Estimates for ideal, clean interfaces

When a Cu3Al(001) (Pmmn)/Nb3Ge(100) (Pm-3n) junction is calculated with ML-r2SCAN+rVV10, the interfacial work of separation is 3.2 J/m².

We ran ML-r2SCAN+rVV10 on a ScAl3(110) (Pm-3m)/TiAlN2(001) (P4/mmm) [rock salt (100)] junction and found that its interfacial work of separation is 2.2 J/m².

When a TaN(10-10) (P-6m2)/ThO2(111) (Fm-3m) junction is calculated with ML-r2SCAN+rVV10 (remark: this method failed a lab check: work of separation), the interfacial work of separation is 1 J/m².

We ran ML-r2SCAN+rVV10 on the TiO2(100) (rutile type)/Rh(001) interface (remark: this method failed a lab check: a work of adhesion's change between two substrates) and found that its interfacial work of separation is 1.3 J/m².

We ran ML-r2SCAN+rVV10 on an InP(110) (F-43m)/Sr3GeO(100) (Pnma) junction and found that its interfacial work of separation is 1.2 J/m².

When a TaB2(10-11) (P6/mmm)/Ru(10-10) (P6_3/mmc) junction is calculated with ML-r2SCAN+rVV10, the interfacial work of separation is 4.8 J/m².

When Pm-3m FeRh(100) on Pnma LaAsTe(101) is calculated with ML-r2SCAN+rVV10 (remark: this method failed a lab check: work of separation), the interfacial work of separation is 2 J/m².

When a Be(10-10) (P6_3/mmc)/Zr2Se(110) (Pnnm) junction is calculated with ML-r2SCAN+rVV10, the interfacial work of separation is 3.3 J/m².

We ran ML-r2SCAN+rVV10 on a TaAs(103) (I4_1md)/Rh(111) (Fm-3m) junction and found that its interfacial work of separation is 3.6 J/m².

We ran ML-r2SCAN+rVV10 on a HfMo2(111) (Fd-3m)/Ta(110) (Im-3m) junction and found that its interfacial work of separation is 5.7 J/m².

We ran ML-r2SCAN+rVV10 on Fd-3m SrPd2(100) on P41212 SiO2(001) (remark: this method failed a lab check: work of separation) and found that its interfacial work of separation is 2.1 J/m².

When a Co(0001) (P6_3/mmc)/BaF2(110) (Fm-3m) junction is calculated with ML-r2SCAN+rVV10 (remark: this method failed a lab check: work of separation), the interfacial work of separation is 0.4 J/m².

When an Yb(111) (Fm-3m)/YCu5(0001) (P6/mmm) junction is calculated with ML-r2SCAN+rVV10, the interfacial work of separation is 2.4 J/m².

When a WS2(0001) (P6_3/mmc)/AgCoO2(0001) (P6_3/mmc) junction is calculated with ML-r2SCAN+rVV10, the interfacial work of separation is 1 J/m².

We ran ML-r2SCAN+rVV10 on a Hf3Ge(100) (P4_2/n)/IrGe(001) (Pnma) junction and found that its interfacial work of separation is 4.4 J/m².

When the FeB-type ZrSi(210)/CuPd(110) interface is calculated with ML-r2SCAN+rVV10 (remark: this method has passed no lab check, and failed one on pairs that react), the interfacial work of separation is 3.4 J/m².

We ran ML-r2SCAN+rVV10 on an Y4C5(010) (Pbam)/NiGe(011) (Pnma) junction and found that its interfacial work of separation is 2.4 J/m².

When a KHgF3(110) (Pm-3m)/SiC2N4(110) (Pn-3m) junction is calculated with ML-r2SCAN+rVV10, the interfacial work of separation is 0.5 J/m².

We ran ML-r2SCAN+rVV10 on P4/nmm InBi(001) on Pm-3m SrMnO3(100) (remark: this method failed a lab check: work of separation) and found that its interfacial work of separation is 1.1 J/m².

We ran ML-r2SCAN+rVV10 on a TaP(001) (I4_1md)/MnF2(100) (P4_2/mnm) junction (remark: this method failed a lab check: work of separation) and found that its interfacial work of separation is 2.4 J/m².

When an IrGe(011) (Pnma)/Ni2Si(101) (Pnma) junction is calculated with ML-r2SCAN+rVV10, the interfacial work of separation is 3.1 J/m².

When a Tc(10-11) (P6_3/mmc)/TbMg(110) (Pm-3m) junction is calculated with ML-r2SCAN+rVV10, the interfacial work of separation is 3.4 J/m².

We ran ML-r2SCAN+rVV10 on a Pd(110) (Fm-3m)/Sc2Si2O7(110) (C2/m) junction (remark: this method failed a lab check: work of separation) and found that its interfacial work of separation is 1 J/m².

When a ZrTe3(10-1) (P2_1/m)/GeSe(001) (Pnma) junction is calculated with ML-r2SCAN+rVV10 (remark: this method failed a lab check: work of separation), the interfacial work of separation is 0.5 J/m².

When an Os(0001) (P6_3/mmc)/LaBi(100) (Fm-3m) junction is calculated with ML-r2SCAN+rVV10, the interfacial work of separation is 2.5 J/m².

We ran ML-r2SCAN+rVV10 on Fm-3m NaCl(110) on Fm-3m LiF(100) and found that its interfacial work of separation is 0.3 J/m².

When a Sr(10-11) (P6_3/mmc)/ZrTe3(001) (P2_1/m) junction is calculated with ML-r2SCAN+rVV10, the interfacial work of separation is 1.7 J/m².

We ran ML-r2SCAN+rVV10 on P63/mmc Sr(10-11) on Pm-3m ScAl3(100) and found that its interfacial work of separation is 1.7 J/m².

We ran ML-r2SCAN+rVV10 on Fm-3m YH2(111) on Pm-3m HoMg(100) and found that its interfacial work of separation is 1.5 J/m².

We ran ML-r2SCAN+rVV10 on a HoNiSb(110) (F-43m)/MoTe2(0001) (P6_3/mmc) junction and found that its interfacial work of separation is 0.8 J/m².

We ran ML-r2SCAN+rVV10 on a Ti5Se4(110) (I4/m)/Nb4N5(100) (I4/m) junction and found that its interfacial work of separation is 1.7 J/m².

We ran ML-r2SCAN+rVV10 on a NdB6(111) (Pm-3m)/Ti2C(111) (Fd-3m) junction and found that its interfacial work of separation is 3.9 J/m².